Values estimated by a neural network for materials that may not exist (not simulated directly)

| Compound | Symmetry | Functional | Remark | Maximum zone-center phonon frequency (no LO-TO splitting) [cm-1] |
|---|---|---|---|---|
| Ba2C5N8 | P63 | ML-r2SCAN | without LO-TO splitting | 2185 |
| Zn2GaO | P6_3/mmc | ML-r2SCAN | without LO-TO splitting | 427 |
| ScNb4ZnInBi10O28 | Imma | ML-r2SCAN | without LO-TO splitting | 784 |
| InSbTe3 | Pnma | ML-r2SCAN+rVV10 | without LO-TO splitting | 186 |
| Ba3MgMo2O9 | C2 | ML-r2SCAN+U | without LO-TO splitting | 779 |
| ScSbO3 | P-1 | ML-r2SCAN+rVV10 | without LO-TO splitting | 732 |
| CaGa2P2 | P6_3/mmc | ML-r2SCAN+rVV10 | without LO-TO splitting | 344 |
| In3CuSiS3 | Pc | ML-r2SCAN | without LO-TO splitting | 454 |
| HfZnGa7Co3Rh6 | P4/mmm | ML-r2SCAN | without LO-TO splitting | 280 |
| Ti3CoCu2Ag6Se12 | Cc | ML-r2SCAN+rVV10 | without LO-TO splitting | 323 |
| BaAg2Se2 | I4_1/amd | ML-r2SCAN+rVV10 | without LO-TO splitting | 227 |
| Y6Hf3Al4Rh2 | Cmmm | ML-r2SCAN | without LO-TO splitting | 280 |
| UO3 | P21/c | ML-r2SCAN | without LO-TO splitting | 836 |
| HfIn2SnGeS8 | C2/m | ML-r2SCAN | without LO-TO splitting | 350 |
| C9H16O5S | P2_1 | ML-r2SCANh | without LO-TO splitting | 3144 |
| Au5Sn3 | C2/c | ML-r2SCAN | without LO-TO splitting | 161 |
| MgAl2B28 | Cm | ML-r2SCAN | without LO-TO splitting | 1077 |
| MgInMoO4 | Imma | ML-r2SCAN+U | without LO-TO splitting | 629 |
| C22H24O8 | P-1 | ML-r2SCAN+rVV10 | without LO-TO splitting | 3239 |
| Nd4Ti6Sn3O24 | P2/c | ML-HSE06 | without LO-TO splitting | 837 |
| Na5CuO2(CO3) | Pmm2 | ML-r2SCAN | without LO-TO splitting | 1648 |
| Tl2NpTe3 | C2/m | ML-r2SCAN+rVV10 | without LO-TO splitting | 144 |
| CeGeO4 | I4_1/amd | ML-r2SCAN | without LO-TO splitting | 806 |
| Ca25NiS24 | Immm | ML-r2SCAN | without LO-TO splitting | 304 |
| ordered Mg0.5Zn0.5Te | Pna2_1 | ML-r2SCAN+rVV10 | without LO-TO splitting | 262 |
| LaLu2Hf2CuS8 | P2_1/m | ML-r2SCAN | without LO-TO splitting | 358 |
| BaSrSn3Te4Se4 | C2/m | ML-r2SCAN | without LO-TO splitting | 230 |
| HfBe2 | Fd-3m | ML-r2SCAN | without LO-TO splitting | 571 |
| Ba2TeS | Pmmn | ML-r2SCAN+rVV10 | without LO-TO splitting | 190 |
| TlTi2(TaO4)3 | Cc | ML-r2SCAN | without LO-TO splitting | 939 |
| Ti2O(PO4)2 | C2/m | ML-r2SCAN | without LO-TO splitting | 1196 |
| Ba4TiTaO8 | Cmmm | ML-r2SCAN | without LO-TO splitting | 714 |